These calculated values have been blurred a little, so none is exact.

With approximate HSE, the pairing energy for neutral defects (isolated defects minus complex) for a pair made of a native O interstitial and a Sn substitutional on In in monoclinic ZnGaInO4 (P2/m, ordered alloy) is about -0.17 eV.
Density functional theory with approximate HSE puts the pairing energy for neutral defects (isolated defects minus complex) for a pair made of an In substitutional on Zn and a F substitutional on O in wurtzite ZnO at about -0.58 eV.
The pairing energy for neutral defects (isolated defects minus complex) for a pair made of an O-site vacancy and a Na substitutional on Mg in rock-salt MgO, according to approximate HSE, is about 4.4 eV.
Density functional theory with approximate HSE puts the pairing energy for neutral defects (isolated defects minus complex) for a pair made of a S substitutional on O and a Ga substitutional on Si in α-quartz SiO2 (P3221) at about 2.73 eV.
Approximate HSE predicts the pairing energy for neutral defects (isolated defects minus complex) for a pair made of a Si substitutional on Al and an O substitutional on N in wurtzite AlN to be 2.26 eV.
Question: For S on O's site next to S on O's site in beta-Ga2O3 (C2/m), what is the pairing energy for neutral defects (isolated defects minus complex) in approximate HSE? Answer: about 0.29 eV.
The pairing energy for neutral defects (isolated defects minus complex) that approximate HSE assigns to a pair made of a N substitutional on O and a Hf substitutional on In in cubic In2O3 is 0.9 eV.
When a pair made of a native O interstitial and a Sn substitutional on In in bixbyite In2O3 (Ia-3) is treated with approximate HSE, the pairing energy for neutral defects (isolated defects minus complex) is about -0.33 eV.
The approximate HSE prediction for the pairing energy for neutral defects (isolated defects minus complex) of a pair made of a Lu substitutional on Hf and a F substitutional on O in monoclinic HfO2 is 5.6 eV.
Modelling a pair made of an interstitial O atom and Bi at a substitutional site in diamond cubic Si (Fd-3m) with approximate HSE, one finds that the pairing energy for neutral defects (isolated defects minus complex) is about -0.1 eV.
The predicted pairing energy for neutral defects (isolated defects minus complex) for N on Ge's site next to S on Ge's site in diamond-cubic Ge (Fd-3m), using approximate HSE, is 1.63 eV.
The approximate HSE number for the pairing energy for neutral defects (isolated defects minus complex) of a pair made of a Li substitutional on Zn and a Cl substitutional on O in wurtzite ZnO (P63mc) (remark: a level of Li_Zn(0) may be missing; Li_Zn probably holds its hole too weakly here) is 3.17 eV.
